Ti4GaN3 (space group P63/mmc), (10-10) surface
functional: ML-r²SCAN
r²SCAN adsorption energy of F: -2.23 eV

NbNaK₂O₄ (space group P1̄), (010) facet, from the bulk band edges
functional: ML-HSE
ionization potential: 5.34 eV